Estimated by a model fitted to DFT

compound & symmetry & case & method & remark & result \\
\hline
beta-Si3N4 & P63/m & Ba on Si's site next to Zn on Si's site & ML-estimated HSE06 & shallow levels aren't counted & transition level above valence band (+2/+1) 0.01 eV \\
monoclinic HfO2 & P21/c & Al on Hf's site next to interstitial Ni & estimated HSE06 & - & binding energy (positive if they attract) (Al_Hf(-1) + Ni_i(+1) → Al_Hf–Ni_i(0)) 1.17 eV \\
gallium nitride & - & N-on-Ga antisite defect complexed with Y substituting for Ga & surrogate HSE06 & shallow levels aren't counted & transition level above valence band (+1/0) 1.7 eV \\
α-Al2O3 & R-3c & As on Al's site next to P on O's site & ML-estimated HSE06 & - & binding energy (positive if they attract) (As_Al(-2) + P_O(-1) → As_Al–P_O(-3)) 0.34 eV \\
zinc-blende InP & F-43m & Ga on P's site next to Ga on P's site & ML-predicted HSE06 & - & binding energy (positive if they attract) (Fermi level at the valence band's top) 0.65 eV \\
InGaZnO4 & P2/m & Fe on In's site next to a vacancy of In, an ordered alloy & estimated HSE06 & - & binding energy (positive if they attract) (Fermi level at the valence band's top) 0.6 eV \\
3C-silicon carbide & - & C-on-Si antisite defect complexed with Ga substituting for C & surrogate HSE06 & shallow levels aren't counted & transition level below conduction band (+2/+1) 1.99 eV \\
silicon & - & F substitutional complexed with Co at an interstitial site & ML-estimated HSE06 & shallow levels aren't counted & transition level above valence band (+1/0) 0.33 eV \\
monoclinic ZrO2 & P21/c & interstitial Cl next to interstitial N & estimated HSE06 & shallow levels aren't counted & transition level above valence band (0/-1) 3.01 eV \\
magnesium oxide & - & Ag substituting for Mg complexed with Ge substituting for Mg & ML-predicted HSE06 & - & binding energy (positive if they attract) (Ag_Mg(0) + Ge_Mg(+2) → Ag_Mg–Ge_Mg(+2)) 0.23 eV \\
zinc-blende AlAs & F-43m & Si on Al's site next to interstitial Na & ML-estimated HSE06 & shallow levels aren't counted & transition level below conduction band (+2/0) 0.25 eV \\
zinc-blende GaP & F-43m & Na on Ga's site next to O on P's site & ML-estimated HSE06 & shallow levels aren't counted & transition level above valence band (0/-1) 0.24 eV \\
rutile titanium dioxide & P42/mnm & vacancy-assisted diffusion of substitutional Cu on Ti sites, net charge -6 & surrogate r2SCAN & - & migration barrier 1.51 eV \\
zinc-blende SiGe & F-43m & Zr on Si's site next to a vacancy of Si, an ordered alloy & ML-predicted HSE06 & - & binding energy (positive if they attract) (Fermi level at the conduction band's bottom) 0.42 eV \\
zinc oxide & - & La substituting for Zn complexed with N substituting for O & ML-estimated HSE06 & - & binding energy (positive if they attract) (La_Zn(+1) + N_O(+2) → La_Zn–N_O(+3)) -0.38 eV \\
hexagonal lanthana & - & Zr substituting for La complexed with Cr at an interstitial site & ML-predicted HSE06 & - & binding energy (positive if they attract) (Zr_La(0) + Cr_i(-1) → Zr_La–Cr_i(-1)) 0.97 eV \\